Ga2 S4 Te1 (I4/m, tetragonal) / ML-r2SCAN+rVV10 / hole effective mass mh* 1.3 m_e
Ag2 Au2 Fe8 Pt11 (P4/mmm, tetragonal) / ML-r2SCAN / plasma energy 5.7 eV
amorphous B-Ta-O (cation ratio B:Ta = 66:34) / ML-r2SCAN (remark: a learned potential made the glass) / static dielectric constant 8
S31 Se1 Sn16(10-11) (R3m, rhombohedral) / ML-r2SCAN / specific surface energy 0.4 J m⁻²
BaGa2S2Se2 (Cccm) / ML-r2SCAN+rVV10 (remark: without LO-TO splitting) / highest Γ-point phonon frequency 370 cm^-1
TlLiSm2O4 (Cmcm) / ML-HSE06 (remark: 4f levels left out) / estimated band-gap energy 3.4 eV
SrZnS2 (P21/c), S on Sr's site, in the growth that favours it most / ML-r2SCAN with HSE06 band edges (remark: further charges may be stable) / defect formation energy with EF halfway between the VBM and CBM 1.4 eV
tetragonal Ba2OTe(001)/cubic SnTe(110) stack / ML-r2SCAN+rVV10 with HSE06 band edges / VBO (film − the substrate) -1.1 eV
monolayer BiOI on ZrSiS / ML-r2SCAN+rVV10 / work of separation without relaxation 0.3 J m⁻²
Cl6 Ga1 In1 Rb2 (P1, triclinic) / ML-r2SCAN+rVV10 / estimated band-gap energy 3.5 eV
La1 O3 Y1 (Pnma, orthorhombic), La vacancy diffusion, ion charge: 3, path: the easiest / ML-HSE06 on a learned potential's paths / activation energy for migration 3.1 eV
Al1 Nb3 O6 (P6322, hexagonal) / ML-r2SCAN / ε(0) 14
AgVSe3·H2Se (Pnma, orthorhombic), Mo replacing vanadium (Mo_V) / ML-DD-RSH-CAM (remark: further charges may be stable) / (+/0) charge transition level above the VBM 1.0 eV
amorphous W-Ti-Pb-O (cation ratio W:Ti:Pb = 71:17:12) / ML-r2SCAN (remark: a learned potential made the glass) / static dielectric constant 13
Ti3Sb/AlP(001) interface / ML-r2SCAN / specific interfacial energy 0.2 J m⁻²
Ag3Sn/HfO2 / ML-r2SCAN (remark: a learned potential made the glass) / ideal work of separation with unrelaxed surfaces 0.5 J m⁻²
amorphous tungsten-selenium (17 at.% W and 83 at.% Se) / ML-r2SCAN+rVV10 (remark: a learned potential made the glass) / material density 5.1 g/cc
monolayer HfSe2 on Mo(110) / ML-r2SCAN+rVV10 / work of separation without relaxation 1.6 J m⁻²
CuZn(110) coating on MgWO4(010) / ML-r2SCAN+rVV10 with HSE06 band edges / n-type Schottky barrier 1.0 eV
Ti7Al3B20 (Pmmm) / ML-r2SCAN / ΔHf -0.8 eV/atom
Sc2P (Cmme) / ML-r2SCAN / ΔHf -1.2 eV/atom
As2 C2 Cr1 Zr3 (P3m1, trigonal) / ML-r2SCAN / ΔHf -0.9 eV/atom
Br2 K6 N8 Ti5 (P21/c, monoclinic) / ML-HSE06 / estimated band-gap energy 2.7 eV
Ge/InP heterojunction (substrate: GaSb(001)) / ML-HSE06+SOC (remark: this method failed a lab check) / CBO (second layer − the first layer) 0.4 eV
amorphous Hf-Y-Ti-O (cation ratio Hf:Y:Ti = 73:15:12) / ML-r2SCAN (remark: a learned potential made the glass) / static dielectric constant 20
CaV (Pm-3m) / ML-r2SCAN / K0 35 GPa
La3 N4 Zr1(111) (Cmmm, orthorhombic) / ML-r2SCAN / WF 1.7 eV
orthorhombic Co2Si(001) contact on monoclinic Nb2O5(001) / ML-r2SCAN+rVV10 with HSE06 band edges (remark: this method failed a lab check) / n-type Schottky barrier 0.4 eV
Al2O3 (R-3c), Be on Al's site / ML-HSE06 (remark: further charges may be stable) / acceptor ionization energy (0/−) 1.2 eV
Ag2FeGeS4 (I-4), (100) surface / ML-r2SCAN / ionization energy 5.7 eV
Mg4Se3Te (P63/mmc), (0001) surface / ML-r2SCAN+rVV10 / ionization energy 5.7 eV
Ba11 Bi1 Ga2 O20 Zr2 (P-1, triclinic) / ML-HSE06 / estimated band-gap energy 1.5 eV